Machine-learned estimates follow: all values approximate what the named method would give, and none is a calculation or measurement. Some random noise has been added.

Modelling the C_Ge substitutional defect located at the Ge(110)/Ru2Si boundary (remark: an idealized interface) with estimated r2SCAN, one finds that the dopant segregation energy (positive if the dopant prefers the semiconductor interior to every interface site) is about -1.16 eV.
For P at a site normally held by Si at the boundary between Si(111) and a film of Yb (remark: an idealized interface), the estimated r2SCAN interfacial segregation energy (energy at the preferred interface site, taking the semiconductor interior as zero) is -0.9 eV.
The estimated r2SCAN functional places the segregation energy per dopant atom for interstitial Mn placed at the ZrMo2-on-Si(111) interface (remark: an idealized interface) at -2.9 eV.
With exchange and correlation described by estimated r2SCAN, the interface segregation energy for an extra Mo atom between lattice sites in the interfacial region of Ta2Co/Si(111) (remark: an idealized interface) is about -2.5 eV.
